Estimates, from a fitted model

For each compound: ML-estimated high-frequency dielectric constant; ML-estimated enthalpy of formation [eV/at.]; ML-estimated atomic volume Ω [Å³ per atom]; ML-estimated total thermal conductivity [W/mK]; ML-estimated fundamental gap [eV]
CePrS3 | 7.4 -2.38 24.0 1.1 1.32
Te0.62Se0.38 | 18 -0.03 30.3 1.6 0.82
GaDyAs2 | 13 -0.92 21.9 6.7 0.75
FeCoO2 | 5.2 -1.40 10.51 7.6 2.52
Ba12Zr3C3N8 | 7.7 -0.89 24.8 1.3 0.91
Na5Cr2S5 | 4.4 -1.14 21.4 1.7 1.73
Cs4SnCl6 | 2.8 -1.95 37.5 0.33 4.10
LiPNCl3 | 2.9 -1.08 22.0 1.6 4.70
SrCl1.96I0.04 | 2.9 -2.86 28.3 1.7 7.27
K2NaFeO3 | 3.1 -1.73 16.25 1.8 2.64
N0.85Os0.15 | 6.3 0.67 13.52 10 2.16
Ba3Mg0.3Zn0.7V2O9 | 3.9 -2.94 14.67 1.8 3.27
Ti2AlP2O10 (P21/c) | 3.2 -2.98 12.53 3.2 3.48
AgCrGeO4 | 4.3 -1.77 11.54 2.2 2.67
Ga4SiPb4S12 | 6.8 -0.75 23.5 0.73 2.43
Sr4TiSn3O12 | 4.1 -2.79 12.86 3.1 3.92
Ba7Sc6Ga2O19 | 3.9 -3.38 15.19 1.9 4.89
Ge2In2Te4Se | 18 -0.33 29.4 0.56 0.84
AlAsMgTe | 6.6 -0.76 27.1 7.8 2.40
Al0.12Ga0.38In0.5N | 5.6 -0.47 13.17 16 2.13
NaP2AuO7 | 3.0 -1.94 13.43 3.2 2.62